Machine-learning estimates, not calculations

| Crystal | Theory | Remark | Work of separation (WoS) [J/m2] |
|---|---|---|---|
| film of Tb(0001) on ZnGeO3(0001) | estimated r2SCAN+rVV10 | this method failed a lab check: work of separation | 2.76 |
| film of In(001) on BiTaO4(110) | estimated r2SCAN+rVV10 | this method failed a lab check: work of separation | 0.79 |
| film of TaB(010) on Pt(111) | estimated r2SCAN+rVV10 | - | 5.98 |
| film of Cr3C(001) on CdO(100) | estimated r2SCAN+rVV10 | this method failed a lab check: work of separation | 2.62 |